Estimated by a model fitted to DFT

crystal, functional, remark, work of separation [J/m²]
Fm-3m Ca(111) on Pna21 BiInO3(100), ML-predicted r2SCAN+rVV10, this method failed a lab check: work of separation, 2.84
cubic TaN(100)/orthorhombic AuSn4(010) interface, ML-predicted r2SCAN+rVV10, -, 1.11
trigonal NiTe2(0001)/orthorhombic Pb3O4(110) interface, ML-predicted r2SCAN+rVV10, this method failed a lab check: work of separation, 0.32
Sb(0001) on BN(110) (zinc blende structure), ML-predicted r2SCAN+rVV10, this method failed its lab check, 0.46
orthorhombic ScSi(001)/NaCl-type TbN(100) interface, ML-predicted r2SCAN+rVV10, this method failed a lab check: work of separation, 1.48
body-centered cubic W(110)/monoclinic NdPO4(010) interface, ML-predicted r2SCAN+rVV10, this method failed a lab check: work of separation, 1.2
P42/mnm RuO2(100) on I4/mmm TiH2(101), ML-predicted r2SCAN+rVV10, -, 3.98
cubic SrHg(111)/rhombohedral B13C2(0001) interface, ML-predicted r2SCAN+rVV10, -, 2.64
P6/mmm LaZn5(11-21) on I-42m V3S(110), ML-predicted r2SCAN+rVV10, -, 2.39
chalcopyrite CuInTe2(110)/cubic HfPdSn(110) interface, ML-predicted r2SCAN+rVV10, -, 2.06
rhombohedral MoB2(01-12)/hexagonal Ru7B3(10-10) interface, ML-predicted r2SCAN+rVV10, -, 4.74
hcp Er(10-11)/orthorhombic Pt2Ge3(100) interface, ML-predicted r2SCAN+rVV10, -, 3.91